Estimates from a network trained on simulations for known or invented materials

crystal  symmetry  theory  result
Tl3Co2O4F19  No. 5  ML-r²SCAN+U+rVV10  bulk modulus B0 26 GPa
silver(111) on an antifluorite-structured sodium oxide (111) substrate  -  ML-r²SCAN+rVV10 with HSE06 band edges  Schottky barrier Φn 2.5 eV